Values estimated by a neural network for possibly hypothetical materials (not calculations):

GeY2 in P-3m1, #164; ML-r2SCAN; crystal density: 5.06 g/cm3
Cd3Rh in P6_3cm, #185; ML-r2SCAN; crystal density: 9.7 g/cm3
CdLaRh2 in P4/mmm, #123; ML-r2SCAN+rVV10; crystal density: 10.0 g/cm3
B5O9 in P-1; ML-r2SCAN+U; crystal density: 2.10 g/cm3
ThZn6 in R-3, #148; ML-r2SCAN; crystal density: 8.67 g/cm3
AgBa2H4 in I4/mmm, #139; ML-r2SCAN; crystal density: 4.87 g/cm3
Sc2SeSi in I4_1/amd, #141; ML-r2SCAN; crystal density: 3.94 g/cm3
STeZr in Cmce, #64; ML-r2SCAN; crystal density: 4.97 g/cm3
K2Te2I3Br3 in R3m; ML-HSEsol; crystal density: 4.12 g/cm3
Ba6As2PS in P21/c; ML-r2SCAN+rVV10; crystal density: 4.44 g/cm3
SiTiY in P4/nmm, #129; ML-r2SCAN; crystal density: 4.37 g/cm3
O6ScTeY in C2/c, #15; ML-r2SCAN; crystal density: 5.12 g/cm3